Machine-learning estimates for known or invented materials:

Task: estimate the ML model of the study of a defect (r2SCAN, against HSE06's band edges) result for a Mn dopant on a Fe site (Mn_Fe) in Cu3FeO7S (C2, No. 5) (remark: further charges may be stable).
Answer: defect formation energy for a midgap Fermi level, minimized over the allowed atomic chemical potentials 0.30 eV

Task: estimate the ML-r²SCAN result for Al3Sb/a-HfO2 (remark: a learned potential made the glass).
Answer: work of separation W_sep without relaxation 1.81 J m⁻²

Q: What does ML-r2SCAN with HSE06 band edges give for a Te dopant on a F site (Te_F) in silver hafnium fluoride (Ag3HfF7) (Cm, No. 8) (remark: further charges may be stable)?
A: The transition level ε(1−/0) measured from the VBM is 2.14 eV.

Q: What does an ML model of the study of adsorption in HSE06+D4 (starting from r2SCAN+rVV10's structures) give for the (110) face of silver platinum telluride (Ag15PtTe16) (I-42m, No. 121)?
A: The E_ads(H) from HSE06+D4 is -0.29 eV.

Task: estimate the ML-r²SCAN result for the (10-1) surface of Sr3B4P6 (P21/m) (from the bulk band edges).
Answer: ionisation energy 3.67 eV

Q: What does ML-r²SCAN give for copper tantalum selenide (CuTa4Se8) (P63/mmc, No. 194)?
A: The bulk modulus B0 is 61 GPa.

Q: What does ML-r²SCAN give for Ba2Zn4Ga3Al (P-4m2)?
A: The average linear thermal expansion coefficient at room temperature is 18.3 ×10⁻⁶ K⁻¹.

Task: estimate the ML-HSE06 + SOC result for InGaP (In content 50%)/zinc selenide (substrate: ZnSe(001)) (remark: this method failed a lab check).
Answer: barrier height for holes going from In0.5Ga0.5P to ZnSe 0.41 eV

Task: estimate the ML-r2SCAN+rVV10 result for Ca3GeO(001) grown on Al5C3N(0001) (remark: this method failed a lab check).
Answer: W_sep 0.76 J m⁻²

Task: estimate the ML-r2SCAN+rVV10 result for scandium indium selenide (ScIn3Se6) (R3, No. 146).
Answer: estimated bandgap 0.96 eV

Q: What does ML-r2SCAN+U give for magnesium tungsten oxide (MgW4O12) (P1, No. 1)?
A: The me* is 0.81 m0.

Task: estimate the ML-r2SCAN+rVV10 result for amorphous PbBaGeSiOx (Pb:Ba:Ge:Si = 38:31:22:9) (remark: a learned potential made the glass).
Answer: elastic modulus (E) 35.9 GPa